CdCoFe2V2O10 [Pmn21] was studied in ML-r²SCAN and HSE06, where its high-frequency relative permittivity equals 4.55.
KCeCu₂B₂Se₆ [P3̄] was studied in ML-HSE06, where its high-frequency relative permittivity equals 4.97.
Ag₂ZnHfS₄ [Pc] was studied in ML-r²SCAN, where its high-frequency dielectric constant ε∞ (r2SCAN) equals 6.19.
MgAlAsS [Pmn21] was studied in ML-r²SCAN, where its high-frequency dielectric constant ε∞ (r2SCAN) equals 5.66.
LiEu(SO₄)₂ [P4̄n2] was studied in ML-r²SCAN, where its high-frequency relative permittivity equals 3.16.
CuO₄ [P4̄3n] was studied in ML-r²SCAN, where its high-frequency dielectric constant ε∞ (r2SCAN) equals 5.61.
Within ML-r²SCAN, Ba₂ZrSe₄ [I4/mmm] is found to have a high-frequency dielectric constant ε∞ (r2SCAN) of 7.63.
Within ML-r²SCAN and HSE06, Li₂Y₇Tm₃Si₂O₂₀ [C2/m] is found to have a high-frequency relative permittivity of 3.40.
Sr₃Pb₂O₇ [I4/mmm] was studied in ML-r²SCAN, where its high-frequency relative permittivity equals 4.70.
SiNb(PO₄)₃ [P1] was studied in ML-r²SCAN and HSE06, where its high-frequency relative permittivity equals 2.87.
Pb₂GeS₄ [P2₁] was studied in ML-r²SCAN, where its high-frequency dielectric constant ε∞ (r2SCAN) equals 7.35.
Within ML-HSE06, on the structure from r²SCAN, Pr₂Hf₄O₁₁ [P31c] is found to have an ε∞ (HSE06) of 4.22.